Surrogate-model predictions

monoclinic HfO2, fluorine–lithium defect pair (F_i–Li_i) by ML-estimated HSE06 → binding energy (energy released on pairing) for neutral pair from neutral constituents 4.83 eV